Surrogate-model predictions

Rh(111)/V-terminated V₃Si(001); ML-r²SCAN+rVV10 (remark: this method has passed no lab check, and failed one on pairs that react); work of separation 5 J/m²
cubic CsCl(110) with a tetragonal CuAu(001) overlayer; ML-r²SCAN+rVV10 (remark: this method failed a lab check: work of separation); work of separation 0.6 J/m²
cubic ThTe(110) with a cubic Mo(100) overlayer; ML-r²SCAN+rVV10; work of separation 3.1 J/m²
Cmcm YGe3(010) on R-3m RbErS2(10-11); ML-r²SCAN+rVV10 (remark: this method failed a lab check: work of separation); work of separation 1.1 J/m²
monoclinic MoTe₂(001) with a tetragonal TaNi₂(001) overlayer; ML-r²SCAN+rVV10; work of separation 1.7 J/m²
orthorhombic AgCd₂GaS₄(110) with an orthorhombic NiSi(001) overlayer; ML-r²SCAN+rVV10 (remark: this method failed a lab check: work of separation); work of separation 1.2 J/m²
tetragonal CaGeN₂(001) with a tetragonal Hf₃Te₂(001) overlayer; ML-r²SCAN+rVV10 (remark: this method failed a lab check: work of separation); work of separation 0.7 J/m²
tetragonal AgGaS₂(101) with a tetragonal AlInAs₂(112) [zincblende (110)] overlayer; ML-r²SCAN+rVV10; work of separation 0.9 J/m²
orthorhombic Ba₃GeO(010) with a cubic LuS(100) overlayer; ML-r²SCAN+rVV10 (remark: this method failed a lab check: work of separation); work of separation 0.9 J/m²
Cmcm NiB(110) on P6/mmm VB2(10-12); ML-r²SCAN+rVV10; work of separation 4.4 J/m²
orthorhombic Fe₃Al₂Si₄(010) with a hexagonal ZrTe(101̄1) overlayer; ML-r²SCAN+rVV10; work of separation 3 J/m²
tetragonal Cs₂HgO₂(001) with a trigonal BaMg₂P₂(0001) overlayer; ML-r²SCAN+rVV10; work of separation 0.3 J/m²
Al(111)/LiYF₄(101); ML-r²SCAN+rVV10 (remark: this method failed a lab check: a work of adhesion's change between two substrates); work of separation 0.4 J/m²
cubic ThP(100) with a tetragonal Ti₄O₅(100) overlayer; ML-r²SCAN+rVV10; work of separation 1.7 J/m²
cubic TlCl(110) with an orthorhombic NiSb₂(010) overlayer; ML-r²SCAN+rVV10 (remark: this method failed a lab check: work of separation); work of separation 0.4 J/m²
rhombohedral Sb₂Te₂Se(0001) with a tetragonal TiAl₃(101) overlayer; ML-r²SCAN+rVV10 (remark: this method failed a lab check: work of separation); work of separation 1.6 J/m²
Fd-3m PrPt2(111) on R-3c Ga2O3(01-12); ML-r²SCAN+rVV10 (remark: this method failed a lab check: work of separation); work of separation 2.6 J/m²
monoclinic Ta₆S(101̄) with a cubic PrHg(110) overlayer; ML-r²SCAN+rVV10; work of separation 2.5 J/m²
orthorhombic Rb₂ZnCl₄(001) with a tetragonal TeO₂(101) overlayer; ML-r²SCAN+rVV10; work of separation 0.3 J/m²
Cmcm Zr3AlN(001) on Pm-3n Mo3Ge(111); ML-r²SCAN+rVV10; work of separation 4 J/m²
orthorhombic Pd₂B(010) with a cubic ErAs(100) overlayer; ML-r²SCAN+rVV10; work of separation 1.8 J/m²
orthorhombic FeSe₂(101) with an orthorhombic SrNbO₃(101) overlayer; ML-r²SCAN+rVV10 (remark: this method failed a lab check: work of separation); work of separation 1.4 J/m²
cubic Ir₃Ge₇(110) with a cubic TiN(100) overlayer; ML-r²SCAN+rVV10; work of separation 1.4 J/m²
trigonal MgCl₂(0001) with a cubic Ir(110) overlayer; ML-r²SCAN+rVV10 (remark: this method failed a lab check: work of separation); work of separation 0.4 J/m²